ML estimates for known or invented materials (not calculations).

rhombohedral KLaTe₂ (0001)/cation-ordered rock-salt lithium orthoniobate (100) junction by ML-r²SCAN+rVV10 with HSE06 band edges → valence band step from the substrate to the film 4.04 eV
trigonal GST (0001)/cubic zinc gallate (110) junction by ML-r²SCAN+rVV10 with HSE06 band edges → valence band step from the substrate to the film 3.33 eV
orthorhombic bismuth indate (010)/rock-salt magnesium oxide (100) junction by ML-r²SCAN+rVV10 with HSE06 band edges → valence band step from the substrate to the film 0.22 eV
F-43m GaAs(110) on Pnnm FeSe2(001) by ML-r²SCAN+rVV10 with HSE06 band edges → valence band step from the substrate to the film 0.32 eV